Output of a DFT surrogate for known or invented materials:

Crystal, Theory, Remark, Schottky barrier Φ_n [eV]
triclinic Mg2V2O7(001) contacted by hexagonal PtSb(10-10), ML-r2SCAN+rVV10 with HSE06 band edges, this method failed a lab check, 0.70